- Al0.0625Ga0.9375As0.3125P0.6875/AlAs on GaAs(001): ML-HSE06+SOC (remark: this method failed a lab check) valence band offset of the first layer with respect to the second layer 0.36 eV
- Ba on AlGaN2(0001): ML-DFT (r2SCAN) interfacial energy γ 0.81 J/m²
- amorphous (Si<sub>0.88</sub>Hf<sub>0.12</sub>)O<sub>2</sub>: ML-r2SCAN with HSE06's shift (remark: a learned potential made the glass; this method failed a lab check) predicted optical band gap E<sub>g</sub> from the Tauc plot 6.64 eV
- alpha-dibismuth trimolybdenum dodecaoxide, H<sub>i</sub>: ML-r2SCAN with HSE06 band edges (remark: further charges may be stable) (+/0) defect level above the top of the valence band 2.87 eV
- InAl<sub>3</sub>SbAs<sub>3</sub> (R3m, rhombohedral), V<sub>Sb</sub>, at the allowed chemical potentials that minimize its formation energy: ML-r2SCAN+rVV10 with HSE06 band edges (remark: further charges may be stable) energy of defect formation with the Fermi level at the gap centre 2.16 eV
- amorphous B0.6Lu0.4O1.5 on monolayer MoTe2: ML-r2SCAN with hybrid band edges (remark: a learned potential made the glass; this method failed a lab check) conduction band offset (insulator minus the semiconductor) 2.53 eV
- Nb<sub>2</sub>PdAl<sub>3</sub> (P6<sub>3</sub>/mmc, hexagonal): ML-DFT (r2SCAN) predicted electronic band gap 0.00 eV
- Si0.87Al0.13O0.811N0.749 glass: ML-DFT (r2SCAN) (remark: a learned potential made the glass) static dielectric constant 6.61
- Mg<sub>2</sub>GaAl (Pmma, orthorhombic): ML-DFT (r2SCAN) plasma energy ħω_p 8.30 eV
- interface between Au(111) and monoclinic tungsten trioxide-type WO<sub>3</sub>(010): ML-r2SCAN+rVV10 (remark: this method failed a lab check) ideal work of separation 0.40 J/m²
- C<sub>16</sub>H<sub>13</sub>ClINO (P-1, triclinic): ML-DFT (r2SCAN) bulk modulus B<sub>0</sub> 10.0 GPa
- petzite (Ag3AuTe2), point defect v_Ag[0], Ag-rich: ML-r2SCAN+rVV10 E<sub>form</sub> 0.24 eV